Values estimated by a neural network (not simulated directly).

formula & functional & remark & work of separation [J/m2] \\
\hline
film of Zr(0001) on Ta-ended TaN(10−11) (tungsten carbide structure) & ML-r²SCAN+rVV10 & this method failed a lab check & 4.01 \\
film of Ag(001) on Ti-ended CaTiO3(010) (orthorhombic perovskite type) & ML-r²SCAN+rVV10 & this method failed a lab check & 0.88 \\
CuAu(101) on C-ended WC(0001) (tungsten carbide structure) & ML-r²SCAN+rVV10 & this method failed a lab check & 3.34 \\
film of Ni(001) on AlN(10−10) (wurtzite type) & ML-r²SCAN+rVV10 & this method failed a lab check & 2.84 \\
film of Nb(110) on LaGaO3(010) (orthorhombic perovskite type) & ML-r²SCAN+rVV10 & this method failed a lab check & 3.21 \\
Co(0001) on B-ended ZrB2(0001) (aluminium diboride structure) & ML-r²SCAN+rVV10 & this method failed a lab check & 5.15 \\
film of Sb(0001) on Y2O3(110) (bixbyite type) & ML-r²SCAN+rVV10 & this method failed a lab check & 0.46 \\
film of Cu(111) on Ti-ended Ti3SiC2(0001) (312 MAX type) & ML-r²SCAN+rVV10 & this method failed a lab check & 4.22 \\
film of Rh(111) on LiYF4(101) (scheelite type) & ML-r²SCAN+rVV10 & this method failed a lab check & 0.54 \\
film of Mo(110) on Si-ended RuSi(111) (caesium chloride type) & ML-r²SCAN+rVV10 & this method failed a lab check & 4.22 \\
film of Cd(0001) on Sr2TiO4(001) (K2NiF4 type) & ML-r²SCAN+rVV10 & this method failed a lab check & 0.66 \\
film of Pd(111) on Si-ended Ti3SiC2(0001) (312 MAX type) & ML-r²SCAN+rVV10 & this method failed a lab check & 4.52 \\